Predictions of a model fitted to DFT for materials that may not exist

K2CdCr2O8·2H2O (P-1), at 300 K / ML-DFT-r2SCAN / κ_L (isotopically pure) 1.29 W/(m·K)
monoclinic SrCa2O3 (C2/m, #12), T/K = 300 / ML-DFT-r2SCAN / κ_L (isotopically pure) 7.7 W/(m·K)
hexagonal Pb2(FeO3)F (P6_3/m, #176), T/K = 300 / ML-DFT-r2SCAN / κ_L (isotopically pure) 1.35 W/(m·K)
rhombohedral La3ScS6 (R-3, #148) / ML-r²SCAN+rVV10 / mean κ_lat at 300 K with no phonon–isotope scattering (r2SCAN phonon BTE) 3.20 W/(m·K)